{"compound": "C14H21NO4", "space_group": "P-1", "method": "ML-r2SCAN shifted to the HSE06 gap", "long-wavelength refractive index": 1.7}